| Compound | Space group | Functional | Bulk modulus K [GPa] |
|---|---|---|---|
| Ta3S7 | P-1 | ML-r2SCAN+rVV10 | 43.3 |
| Sr3Au2La2Si4 | I4mm | ML-r2SCAN+rVV10 | 57 |
| Y2CoBiC | P4/mmm | ML-r2SCAN | 94 |
| Cu6GaAl6 | Immm | ML-r2SCAN | 122 |
| La3Zn6Pd6Rh8Au6 | P-62m | ML-r2SCAN | 145 |
| GdNi4Ga | F-43m | ML-r2SCAN | 151 |
| Rb4K2CdP2Te | R-3m | ML-r2SCAN | 14.6 |
| AlSrPbO6 | P42nm | ML-r2SCAN+U | 120 |
| GaTa3N6 | P-1 | ML-r2SCAN | 224 |
| Ba3SrLa12Sb4Se16 | I41/a | ML-r2SCAN | 52 |
| Bi4Sn5YO17F | P1 | ML-PBEsol | 127 |
| Zn2Hf3Zr2O12 | P-1 | ML-r2SCAN | 179 |
| Ti5Mn2Ga | Ibam | ML-r2SCAN | 112 |
| Ac2Ni3Cu | P63/mmc | ML-r2SCAN | 82 |
| FeScGaAlN4 | P-3m1 | ML-r2SCAN | 197 |
| CdInPTe | R3m | ML-r2SCAN+rVV10 | 54 |
| CsSc5Hf2S12 | P1 | ML-r2SCAN+rVV10 | 32.5 |
| TiCr3SiS10 | R-3m | ML-r2SCAN+rVV10 | 47.6 |
| AuIn5Te8 | F-43m | ML-r2SCAN+rVV10 | 48.8 |
| Sc7Al3In4Ga3 | P-42m | ML-r2SCAN | 77 |
| PbLa2Pd2Te2Se | P4/nmm | ML-PBEsol | 71 |
| Hf5Ge2Sb2 | Cmce | ML-r2SCAN | 122 |
| SrCa3Ga2Ni8Ir6 | R3m | ML-PBEsol | 150 |
| BaPd6Si4 | P-6m2 | ML-r2SCAN | 143 |